Estimated by a model fitted to DFT

rutile (TiO2), As_Ti-Cl_i complex by ML-predicted HSE06 (remark: shallow levels aren't counted) → energy of the +1/-1 transition above the valence band top 2.69 eV
ZnTe (F-43m), nearest-neighbour pair of the Te vacancy and an empty Zn lattice site by estimated HSE06 (remark: shallow levels aren't counted) → ε(0/-2) above the valence band maximum 1.61 eV
HfO2 (Pca21), Co migration by the interstitial mechanism, polar orthorhombic, charge +1 by estimated HSE06 → migration energy 2.04 eV
bixbyite In2O3, 1NN complex of an interstitial N atom with the Zr-on-In substitution by ML-estimated HSE06 (remark: shallow levels aren't counted) → +3/+2 thermodynamic level below the CBM 1.78 eV
zinc-blende ZnS, interstitial As atom [+3] by ML-HSE06 → diffusion barrier 1.24 eV
SnO (P4/nmm), germanium migration by the interstitial mechanism, tetragonal, charge +4 by ML-predicted HSE06 → energy barrier for diffusion (excluding formation) 1.22 eV
Ge (Fd-3m), vacancy-mediated Fe_Ge (V_Ge partner) carrying total charge +3, diamond-cubic by estimated HSE06 → migration barrier 1.24 eV
θ-Al2O3, Cu in interstitial configuration, q = 0 by ML-predicted r2SCAN → diffusion barrier 0.17 eV
hexagonal La2O3, one Nb atom in place of a host La atom with Ca on the La sublattice as its nearest neighbour by surrogate HSE06 (remark: shallow levels aren't counted) → transition level for +2/+1 relative to the VBM 0.54 eV
cubic diamond (C), Zn on C's site next to interstitial C by ML-predicted HSE06 → binding energy (positive if they attract) (Zn_C(0) + C_i(0) → Zn_C–C_i(0)) 4.73 eV
Hf0.5Zr0.5O2 in hafnia's polar orthorhombic form, with Hf and Zr in alternate (001) planes, one Mn atom in place of a host Zr atom in the first coordination shell of C at a site normally held by O by ML-estimated HSE06 (remark: shallow levels aren't counted) → transition level above valence band (0/-1) 3.64 eV
zinc-blende ZnSe (F-43m), germanium at a zinc site beside carbon in place of one selenium atom by ML-estimated HSE06 → binding energy of the complex formed via C_Se(-2) + Ge_Zn(0) → C_Se–Ge_Zn(-2) 0.71 eV
4H-SiC (P63mc), As replacing a C atom paired with an extra, interstitial Mn atom by surrogate HSE06 → equilibrium binding energy at the conduction band's bottom 0.63 eV
wurtzite AlN, complex of As at a N site and a Co interstitial by ML-HSE06 (remark: shallow levels aren't counted) → thermodynamic +3/+2 level above the valence band 0.73 eV
bcc Mo, K_Mo-V_Mo pair by ML-predicted r2SCAN → long-range migration barrier 1.85 eV
Ga2O3 (C2/m), C in interstitial configuration in charge state -2, β-phase by estimated r2SCAN → migration enthalpy 1.53 eV
alpha-quartz GeO2 (P3121), Br in place of one O atom next to Si in place of one O atom by ML-predicted HSE06 → fixed-charge binding energy for Br_O(+1) + Si_O(-1) → Br_O–Si_O(0) 1.52 eV
ZnO (P63mc), migration of interstitial P, wurtzite, charge -1 by ML-estimated r2SCAN → hopping barrier for long-range diffusion 1.18 eV
cuprite Cu2O, Zn_i with charge +2 by ML-r2SCAN → hopping barrier for long-range diffusion 0.32 eV
monoclinic ZrO2, As substituting for Zr paired with a H_i interstitial by surrogate HSE06 (remark: shallow levels aren't counted) → transition level above valence band (0/-2) 4.08 eV
zinc-blende GaAs, Ti_Ga substitutional defect immediately neighbouring a single O interstitial by ML-HSE06 → reaction energy gain for Ti_Ga(+1) + O_i(0) → Ti_Ga–O_i(+1) 0.37 eV
rock-salt MgO, nearest-neighbor pair of Ti at a Mg site and Nb at a Mg site by ML-HSE06 (remark: shallow levels aren't counted) → 0/-1 transition level relative to the CBM (downward) 0.15 eV
zinc-blende AlAs, Mg on Al's site next to interstitial As by ML-predicted HSE06 → binding energy, neutral complex from neutral partners 1.81 eV
BAs (F-43m), Ge migration by the interstitial mechanism, zinc-blende, charge +2 by estimated r2SCAN → activation energy for migration 2 eV
diamond cubic Si (Fd-3m), Co on Si's site next to Cr on Si's site by ML-HSE06 → defect-pair binding energy for Co_Si(-1) + Cr_Si(0) → Co_Si–Cr_Si(-1) 0.57 eV
fluorite CaF2, F vacancy next to Ta at a site normally held by Ca by surrogate HSE06 → association energy for Ta_Ca(0) + v_F(0) → Ta_Ca–v_F(0) 1.16 eV
h-BN (P63/mmc), C replacing a B atom paired with a F_i interstitial by ML-estimated HSE06 → binding energy (positive if they attract) (C_B(+1) + F_i(-1) → C_B–F_i(0)) 1.81 eV
CuAu-I ordered InGaAs2, Si on As's site next to interstitial F, an ordered alloy by ML-predicted HSE06 → energy gain upon Si_As(-1) + F_i(+1) → Si_As–F_i(0) 0.88 eV
molybdenite (MoS2) (P63/mmc), Ga substituting for S next to Nb substituting for Mo by estimated HSE06 → binding energy of the complex formed via Ga_S(+1) + Nb_Mo(-1) → Ga_S–Nb_Mo(0) 0.55 eV
zinc-blende SiGe, substitutional palladium on the silicon sublattice paired with a F_i interstitial, an ordered alloy by ML-HSE06 → pair binding energy at total charge 0 0.67 eV
CdTe, interstitial Ti atoms carrying total charge +2, zinc-blende by ML-predicted HSE06 → migration enthalpy 1.08 eV
bulk 2H-WS2, Sr on the W site next to an extra, interstitial H atom by ML-HSE06 (remark: shallow levels aren't counted) → CBM-referenced depth of ε(0/-1) 1.21 eV